Learned estimates of DFT results for possibly hypothetical materials:

* CuCaSrH5 (Ama2, #40): ML-r2SCAN+rVV10, without spin-orbit coupling, averaged at 300 K, over all directions mean hole effective mass mh* 0.93 m_e